Machine-learning estimates, not calculations

At the ML-estimated HSE06 level, the complex formed by Sr replacing Ga and the K interstitial (Sr_Ga–K_i) in GaN shows a binding energy E_b for n-type limit, E_F = E_c (isolated defects minus complex) of 0.65 eV.
According to ML-predicted HSE06, the complex formed by Ga replacing Cd and S replacing Te (GaCd–STe) in CdTe has a binding energy E_b for Ga_Cd^{+} + S_Te^{0} → (Ga_Cd-S_Te)^{+} (isolated defects minus complex) of 0.01 eV.
At the surrogate HSE06 level, the complex formed by Ga replacing Al and Sr replacing La (GaAl–SrLa) in rhombohedral perovskite AlLaO3 shows a binding energy E_b for Ga_Al^{0} + Sr_La^{-} → (Ga_Al-Sr_La)^{-} (isolated defects minus complex) of -0.04 eV.
At the ML-predicted HSE06 level, the complex formed by Nb replacing Mo and the K interstitial (Nb_Mo–K_i) in 2H-MoS2 shows a binding energy E_b for E_F = E_v + E_g/2 (isolated defects minus complex) of 0.39 eV.
At the ML-estimated HSE06 level, Ag on Si's site next to interstitial vanadium (V, which isn't a vacancy) in diamond cubic Si (Fd-3m) shows a binding energy E_b for Ag_Si^{-} + vanadium_i^{+} → (Ag_Si-vanadium_i)^{0} (isolated defects minus complex) of 1.85 eV.
According to surrogate HSE06, the complex formed by P replacing N and the Cr interstitial (P_N–Cr_i) in h-BN (remark: shallow levels aren't counted) has a (0/-) CTL above the VBM of 4.48 eV.
According to estimated HSE06, the complex formed by P replacing Si and S replacing Si (PSi–SSi) in 4H-CSi has a binding energy E_b for P_Si^{+} + S_Si^{0} → (P_Si-S_Si)^{+} (isolated defects minus complex) of 0.47 eV.
At the ML-HSE06 level, S on O's site next to Sn on Al's site in alpha-Al2O3 (R-3c) (remark: shallow levels aren't counted) shows a (3+/+) CTL above the VBM of 1.11 eV.
According to ML-predicted HSE06, the complex formed by C replacing Al and Te replacing N (CAl–TeN) in AlN has a binding energy E_b for n-type limit, E_F = E_c (isolated defects minus complex) of 4.5 eV.
According to ML-r²SCAN, diffusion of interstitial In in bulk 2H-Se2W (charge state +1) has a migration barrier of 1.48 eV.
At the ML-estimated r²SCAN level, diffusion of interstitial I in zircon-type O4SiZr (charge state +3) shows a migration barrier of 0.86 eV.
According to surrogate HSE06, the complex formed by Zr replacing La and the Cr interstitial (Zr_La–Cr_i) in A-type La2O3 has a binding energy E_b for n-type limit, E_F = E_c (isolated defects minus complex) of 0.27 eV.